Estimated by a model fitted to DFT

With ML-predicted HSE06, we obtain for Mn on Al's site next to Sn on Al's site in θ-Al2O3 (remark: shallow levels aren't counted) a ε(0/-2) − E_V of 5.61 eV. With ML-predicted HSE06, we obtain for the +4 state of Mo atom at an interstitial site in ZrO2 (P21/c) (monoclinic) an energy barrier for diffusion (excluding formation) of 2.19 eV. Calculations on I_i carrying total charge +1 in HfO2 (Pca21) (polar orthorhombic) with ML-predicted HSE06 yield a kinetic barrier to long-range diffusion of 1.21 eV. Calculations on Al substituting for C next to an In atom occupying a Si site in 4H-SiC (P63mc) with surrogate HSE06 yield a binding energy at E_F = the valence band's top of 1.48 eV. With ML-predicted HSE06, we obtain for the 1NN complex of Al on the Si sublattice with the Si monovacancy in α-quartz SiO2 (remark: shallow levels aren't counted) a +1/0 level, VBM-referenced of 0.8 eV. With estimated HSE06, we obtain for F at a site normally held by C adjacent to substitutional Al on the C site in C (Fd-3m) (remark: shallow levels aren't counted) a position of the +1/0 level above the VBM of 1.83 eV. Calculations on a complex of beryllium replacing a gallium atom and a N_i interstitial in β-Ga2O3 (C2/m) with surrogate HSE06 yield an energy released by the reaction Be_Ga(-1) + N_i(0) → Be_Ga–N_i(-1) of 0.46 eV.